crystal & theory & remark & work of separation [J/m²] \\
\hline
Rh (001) on an Y2SiO5 (−111) (X2 oxyorthosilicate structure) substrate & ML-r2SCAN+rVV10 & this method failed a lab check & 1.4 \\
Na (110) on a Ta2O5 (100) (B-type pentoxide structure) substrate & ML-r2SCAN+rVV10 & this method failed a lab check & 0.9 \\
Nb (110) on a C-terminated MoC (0001) (tungsten carbide structure) substrate & ML-r2SCAN+rVV10 & this method failed a lab check & 6.6 \\
Ru(0001) on SiO2(110) (rutile structure) & ML-r2SCAN+rVV10 & this method failed a lab check & 1.3 \\
W (110) on a ZrSiO4 (100) (zircon structure) substrate & ML-r2SCAN+rVV10 & this method failed a lab check & 1.4 \\
CuZn(110) on YF3(111) (β-YF3 structure) & ML-r2SCAN+rVV10 & this method failed a lab check & 0.5 \\
Pt3Sn(111) on HfSi(111) (FeB structure) & ML-r2SCAN+rVV10 & this method failed a lab check & 3.5 \\
Bi (0001) on a Ni2B (101) (CuAl2 structure) substrate & ML-r2SCAN+rVV10 & this method failed a lab check & 1.9 \\
Tl(0001) on Al2SiO5(101) (andalusite structure) & ML-r2SCAN+rVV10 & this method failed a lab check & 0.4 \\
Rh (111) on a K-terminated KMgF3 (001) (cubic perovskite structure) substrate & ML-r2SCAN+rVV10 & this method failed a lab check & 0.4 \\
Mg (0001) on a Mo5Si3 (101) (W5Si3 structure) substrate & ML-r2SCAN+rVV10 & this method failed a lab check & 2.4 \\
NiAl (110) on a ScPO4 (100) (zircon structure) substrate & ML-r2SCAN+rVV10 & this method failed a lab check & 0.6 \\
Rh (111) on a Si-terminated La2SiO5 (010) (X1 oxyorthosilicate structure) substrate & ML-r2SCAN+rVV10 & this method failed a lab check & 1.1 \\
Cd (0001) on a CeO2 (110) (fluorite structure) substrate & ML-r2SCAN+rVV10 & this method failed a lab check & 1.0 \\
Ru (0001) on a ZrSi (210) (FeB structure) substrate & ML-r2SCAN+rVV10 & this method failed a lab check & 4.2 \\
Rh (111) on a NiSi (111) (MnP structure) substrate & ML-r2SCAN+rVV10 & this method failed a lab check & 4.5 \\